Crystal	Symmetry	System	Theory	Remark	Result
Pt	Im-3m	dilute Ir solute	ML-DFT-r2SCAN	-	heat of solution ΔH_sol from the pure element 0.13 eV
InxAl1−xAs (x = 0.1875)–InxGa1−xAs (x = 0.875) heterointerface, strained to Al0.8125Ga0.1875As (001)	-	-	ML-HSE06+SOC	this method failed a lab check	conduction band offset (second layer relative to the first layer) -0.81 eV
Ca3Sc2GeS8	P4122	-	ML-r2SCAN+rVV10	without LO-TO splitting	highest-frequency Γ mode without LO–TO splitting 371 cm-1
a-Si0.6Dy0.4O1.8/Si interface	-	-	ML-r2SCAN with hybrid band edges	a learned potential made the glass; this method failed a lab check; 4f levels left out	conduction band offset (insulator relative to the semiconductor) 2.23 eV
C11H6Cl2FN	P-1, triclinic	-	ML-r2SCAN+rVV10	-	hole effective mass 6.9 m_e
Sr6LaHf4Np2Sc3O24	C2/c, monoclinic	-	ML-DFT-r2SCAN	-	hole effective mass 33 m_e
TlAgTe2	I-42d	(110) surface	ML-r2SCAN+rVV10	-	surface formation energy 0.34 J/m^2
Pb(001) on MoO2(100) (tugarinovite structure)	-	-	ML-r2SCAN+rVV10	this method failed a lab check	interfacial cleavage energy 0.68 J/m^2
hafnium tin carbide	P6_3/mmc, hexagonal	(0001) surface	ML-RPBE	-	energy of carbon adsorption with the revised Perdew–Burke–Ernzerhof (RPBE) functional 1.22 eV
a-HfO2 covered by crystalline TaWN2	-	-	ML-DFT-r2SCAN	a learned potential made the glass	unrelaxed W_sep 1.36 J/m^2
Zn2TeS	P-4m2, tetragonal	(110) surface	ML-DFT-r2SCAN	-	surface formation energy 0.33 J/m^2
Cd3SeS2	Fdd2	O on Se's site, in the growth that favours it most	ML-r2SCAN+rVV10 with HSE06 band edges	further charges may be stable	E_form (EF at midgap) 0.83 eV
Ta2AlP4NO15	P2_1, monoclinic	-	ML-DFT-r2SCAN	-	bulk modulus 64 GPa
Zr15MoO32	P1, triclinic	-	ML-DFT-HSE06	-	predicted energy gap 3.02 eV
InAs/Al0.0625Ga0.9375Sb on InSb(001)	-	-	ML-HSE06+SOC	this method failed a lab check	conduction band offset (second layer relative to the first layer) 0.70 eV
LaYCu2O2Te2	P4mm, tetragonal	-	ML-DFT-r2SCAN	without LO-TO splitting	highest-frequency Γ mode without LO–TO splitting 444 cm-1